Estimates, from a fitted model

For each compound: ML-estimated incompressibility [GPa]; ML-estimated Debye temperature [K]
Bi0.19Sb1.81Te3: 37.3, 165
GePt3: 229, 237
Bi2LaNi4P2: 109, 254
MoNiO3: 186, 484
HgS4W: 26.3, 162
AlNaS2: 34.1, 315
Zr1.77Ni2Sn1.23: 145, 356
SiN0.15C0.85: 210, 1029
Ba3Ni2O6: 109, 316
Mg0.34Fe0.66O (space group Fm-3m): 155, 572
AgCl2Rb: 24.3, 161
Cr2Ge: 132, 439
CoNTa2: 290, 357
Ce10Ga5La4: 36.9, 156
N2Nd: 137, 404
NiPd3: 186, 311
Yb2Ti0.4Hf1.6O7: 184, 453
Cu2F11N3Na4Zr3: 60, 372
Li2PTeO5: 56, 420
SrMgP0.97S0.03F: 59, 410
MnNa2O3 (space group C2/c): 83, 496
Pt4RhY3: 146, 248
BaBr9Mn: 12.6, 117
Mg6Mn8Si17: 117, 564